Estimates, from a fitted model

compound | ML-estimated static dielectric constant ε(0)
BaCa2As2SO11, 10
Na2Zn1.84Cu0.16O3, 9
TiCrSbO6, 19
Li2Ge3S7 (Pbcm), 9
Na5(PO4)Te, 7.8
TeIF3 (P2_1/c, #14), 11
Ag2ZnV4O12, 12
Sr2Be(FO)2, 11
selenium disulphide (P4_2/mbc, #135), 7.0
SmSCl, 14
RbZr2As3Se12, 15
diiron triselenide, 16
EuTiVO6, 20
Sr5Ta3.8Nb0.2O15, 35
Teflon, 3.2
arsenic mononitride, 13
Ar0.97Yb0.03, 2.1
InGaTeO6 (P-31c), 12
CsCaVS4, 10
RbBiW2O8, 33
Sr4YB3O10, 10
NdCa2NbO6, 28
FeGaTeO6, 16
VAgS3, 22
Mg0.1TiPb0.9O3, 100
SrN2O5.4S0.6, 5.6
In0.77Sn0.23Se, 28
Al0.8Ga0.2N (P6_3mc, #186), 9
AgGdWTeO8 (I4_1/a, #88), 13
Cs3Mo2ClO7, 6.9
LiGeGdO4, 11
SrNd2GeH6O9, 12